Surrogate-model predictions

ML-estimated HSE06 run on beta-Si3N4, nearest-neighbour configuration of substitutional Ta on the Si site and interstitial H (remark: shallow levels aren't counted) finished: transition level above valence band (-1/-2) = 5.15 eV
ML-predicted HSE06 run on CaF2 in Fm-3m, nearest-neighbor pair of a Ga atom occupying a Ca site and As substituting for Ca (remark: shallow levels aren't counted) finished: -2/-4 thermodynamic level (from VBM) = 8.36 eV